# Estimates from a network trained on simulations for possibly hypothetical materials (not calculations)

formula	space group	system	theory	IP [eV]
CsCuSe4	P212121	(001) surface	ML-DFT (r2SCAN)	3.83